Estimated by a model fitted to DFT

ZrSiS (001) (P4/nmm) deposited on Bi2Se3 (0001) (R-3m) by surrogate r2SCAN+rVV10 (remark: this method failed a lab check: work of separation) → ideal work of separation (W_sep) 0.3 J/m²
GaP (100) (F-43m) deposited on CdCN2 (01-12) (R-3m) by surrogate r2SCAN+rVV10 → ideal work of separation (W_sep) 0.8 J/m²
LaZn5 (10-10) (P6/mmm) deposited on SrHg (100) (Pm-3m) by surrogate r2SCAN+rVV10 → ideal work of separation (W_sep) 1.93 J/m²
NdTe (100) (Fm-3m) deposited on La2O2S (01-11) (P-3m1) by surrogate r2SCAN+rVV10 (remark: this method failed a lab check: work of separation) → ideal work of separation (W_sep) 0.67 J/m²
CoSi2 (110) (Fm-3m) deposited on NaF (100) (Fm-3m) by surrogate r2SCAN+rVV10 (remark: this method failed a lab check: work of separation) → ideal work of separation (W_sep) 0.36 J/m²
Fm-3m RbI(110) on Pm-3m TlCl(110) by surrogate r2SCAN+rVV10 → ideal work of separation (W_sep) 0.27 J/m²
NiS (02-21) (R3m) deposited on TiAl (101) (P4/mmm) by surrogate r2SCAN+rVV10 → ideal work of separation (W_sep) 3.12 J/m²
VIr3 (100) (Pm-3m) deposited on Ti5Se4 (110) (I4/m) by surrogate r2SCAN+rVV10 → ideal work of separation (W_sep) 2.76 J/m²
Ca-terminated CaSnO3 (010) covered by Hf (0001) by surrogate r2SCAN+rVV10 (remark: this method failed a lab check: a work of adhesion's change between two substrates) → separation work 1.95 J/m²
TaRu (101) (P4/mmm) deposited on Ba2SnO4 (001) (I4/mmm) by surrogate r2SCAN+rVV10 (remark: this method failed a lab check: work of separation) → ideal work of separation (W_sep) 1.83 J/m²
Nb (100) (Im-3m) deposited on Sr2ZnN2 (001) (I4/mmm) by surrogate r2SCAN+rVV10 (remark: this method failed a lab check: work of separation) → ideal work of separation (W_sep) 2.27 J/m²
LiGa (100) (Fd-3m) deposited on KNO3 (11-20) (R3m) by surrogate r2SCAN+rVV10 (remark: this method failed a lab check: work of separation) → ideal work of separation (W_sep) 1 J/m²